Learned estimates of DFT results for materials that may not exist (not simulated directly).

With ML-HSE06 hybrid DFT, we obtain for Ca5Bi2O8 (#164) a predicted band gap of 2.36 eV.
Calculations on Y2CuAl (#225) with ML-r2SCAN meta-GGA yield a plasma frequency of 3.38 eV.
Calculations on Va_{In} migration in K3Na2In4I9 (#71) (ion charge: 1, path: the easiest) with ML-HSE06 on a learned potential's paths yield a migration barrier of 0.76 eV.
Calculations on In0.5Ga0.5As0.9375P0.0625/MgS0.4375Se0.5625 on GaSb(001) with ML-HSE06+SOC (remark: this method failed a lab check) yield a hole barrier from the first layer into the second of 1.85 eV.